In place of calculations or measurements, all entries below give a machine-learned model's estimate of what the named method would yield. Some random noise has been added.

Here the total cluster binding energy for a monovacancy with one Mg and three C substituted in its first shell in diamond-cubic Ge (remark: all defects neutral) is given by ML-estimated hybrid DFT (HSE06) as 2.7 eV.
Evaluating the binding energy (positive if they attract) (between neutral defects) for the O_{i}-Y_{Si} complex in zinc blende SiGe (ordered alloy phase) with ML-estimated hybrid DFT (HSE06) gives about 1.56 eV.
For a nearest-neighbor O_i–Ag_Si pair in Si-I, we find the ML-estimated hybrid DFT (HSE06) association energy (energy released on pairing) for neutral pair from neutral constituents to be about 0.4 eV.
ML-estimated hybrid DFT (HSE06) | Re_Ge-Na_Ge in Ge | pair binding energy for neutral defects (positive if bound) | about 1.8 eV
The entry for Li on Si's site next to interstitial W in zinc-blende SiGe (F-43m, an ordered alloy) records the ML-estimated hybrid DFT (HSE06) E<sub>b</sub> for neutral pair from neutral constituents (positive = bound) as about 1.98 eV.
Within the ML-estimated hybrid DFT (HSE06) approximation, the pairing energy (neutral defects, positive = bound) for a Co substitutional on Ge next to an O substitutional on Si in zinc-blende GeSi (F-43m, alloy in an ordered configuration) takes the value about 1.7 eV.
ML-estimated hybrid DFT (HSE06) puts the total neutral-cluster binding energy for the vacancy-dopant cluster Ga3SV in diamond cubic elemental silicon at 6.7 eV.
The ML-estimated hybrid DFT (HSE06) functional places the E_bind for neutral defects (positive if bound) for Ta on Si's site next to interstitial N in zinc-blende SiGe (F-43m, an ordered alloy) at 3.1 eV.
